These calculated values have been blurred a little, so none is exact

## 2H-AlN, pair made of an aluminum-site vacancy and scandium replacing aluminum (VAl–ScAl)
approximate hybrid DFT (HSE06) results
remark: Sc_Al–v_Al can rearrange into a lower defect; v_Al can rearrange into a lower defect
binding energy (positive if they attract) (Sc_Al(0) + v_Al(-3) → Sc_Al–v_Al(-3)): 0.19 eV

## diamond-cubic Ge [Fd-3m], vacancy of Ge next to interstitial F
approximate hybrid DFT (HSE06) results
binding energy (positive if they attract) (v_Ge(-2) + F_i(-1) → v_Ge–F_i(-3)): 0.38 eV

## sinoite (Si₂N₂O), pair made of a nitrogen-site vacancy and an oxygen-on-nitrogen antisite (VN–ON)
approximate hybrid DFT (HSE06) results
remark: some electrons of O_N(-3) may be the host's own; v_N can rearrange into a lower defect
binding energy (positive if they attract) (Fermi level at the conduction band's bottom): -0.65 eV

## MgO [Fm-3m], B on Mg's site next to Sc on Mg's site
approximate hybrid DFT (HSE06) results
binding energy (positive if they attract) (Fermi level at mid-gap): 0.09 eV